Learned estimates of DFT results for real and hypothetical materials

With ML-r2SCAN, we obtain for monoclinic ZnBeSi2N4 [Pc] (remark: without LO-TO splitting) an ω_max(Γ) of 939 1/cm.

Calculations on monoclinic strontium tin phosphide (Sr2SnP) [P21/m] with ML-r2SCAN+rVV10 (remark: without LO-TO splitting) yield an ω_max(Γ) of 270 1/cm.

Calculations on monoclinic Ti6In9Co6B4Sb3O42 [P21] with ML-r2SCAN+U (remark: without LO-TO splitting) yield an ω_max(Γ) of 1197 1/cm.

Calculations on RbZnIn2P3 [P42/mmc] with ML-r2SCAN (remark: without LO-TO splitting) yield an ω_max(Γ) of 344 1/cm.

With ML-r2SCAN+U, we obtain for rhombohedral KCeMnWO6 [R3m] (remark: without LO-TO splitting) an ω_max(Γ) of 832 1/cm.

With ML-r2SCAN, we obtain for orthorhombic copper indium hafnium sulfide (CuInHfS4) [Imma] (remark: without LO-TO splitting) an ω_max(Γ) of 366 1/cm.

Calculations on trigonal Mg4Sb2O9 [P-3c1] with ML-r2SCAN+U (remark: without LO-TO splitting) yield an ω_max(Γ) of 729 1/cm.

Calculations on triclinic sodium plutonium fluoride (NaPuF4) [P1] with ML-r2SCAN+U (remark: without LO-TO splitting) yield an ω_max(Γ) of 444 1/cm.

With ML-PBEsol+U, we obtain for monoclinic indium hafnium fluoride (InHfF5) [P21/c] (remark: without LO-TO splitting) an ω_max(Γ) of 600 1/cm.

With ML-r2SCAN, we obtain for orthorhombic strontium chromium oxide (Sr3Cr2O9) [Pna21] (remark: without LO-TO splitting) an ω_max(Γ) of 957 1/cm.

With ML-r2SCAN, we obtain for hexagonal dicobalt nitride [P63/mmc] (remark: without LO-TO splitting) an ω_max(Γ) of 628 1/cm.

With ML-r2SCAN+rVV10, we obtain for triclinic Mg2Cr4Ni3Bi6F60 [P-1] (remark: without LO-TO splitting) an ω_max(Γ) of 728 1/cm.

Calculations on rhombohedral scandium aluminum manganese oxide (Sc2AlMnO6) [R3] with ML-r2SCAN+U (remark: without LO-TO splitting) yield an ω_max(Γ) of 679 1/cm.

Calculations on tetragonal hafnium selenide (Hf5Se4) [I4/m] with ML-r2SCAN (remark: without LO-TO splitting) yield an ω_max(Γ) of 211 1/cm.

With ML-r2SCAN, we obtain for monoclinic Al2Tl6As2S11 [P21/m] (remark: without LO-TO splitting) an ω_max(Γ) of 504 1/cm.

With ML-r2SCAN+U, we obtain for tetragonal Mn2Sn3TeO12 [I41/a] (remark: without LO-TO splitting) an ω_max(Γ) of 763 1/cm.

With ML-r2SCAN, we obtain for trigonal barium zirconium vanadium oxide (BaZrV2O8) [P-3m1] (remark: without LO-TO splitting) an ω_max(Γ) of 985 1/cm.

With ML-r2SCAN, we obtain for triclinic Ca5Mn4Si6Ir10 [P-1] (remark: without LO-TO splitting) an ω_max(Γ) of 434 1/cm.

Calculations on CaCuTa2O7 [P-1] with ML-r2SCAN (remark: without LO-TO splitting) yield an ω_max(Γ) of 878 1/cm.

With ML-r2SCAN, we obtain for orthorhombic lanthanum cobalt iron carbide (La2Co2FeC) [Immm] (remark: without LO-TO splitting) an ω_max(Γ) of 737 1/cm.

Calculations on monoclinic MgC4N2H4Br2 [C2/m] with ML-r2SCAN+rVV10 (remark: without LO-TO splitting) yield an ω_max(Γ) of 3371 1/cm.

With ML-r2SCAN+rVV10, we obtain for Hf6Zr3Te2SeS6 [P21/m] (remark: without LO-TO splitting) an ω_max(Γ) of 361 1/cm.

Calculations on trigonal BSnPO6 [P-31c] with ML-r2SCAN (remark: without LO-TO splitting) yield an ω_max(Γ) of 1076 1/cm.

Calculations on monoclinic Zr2Pt2Ga intermetallic [C2/c] with ML-r2SCAN (remark: without LO-TO splitting) yield an ω_max(Γ) of 221 1/cm.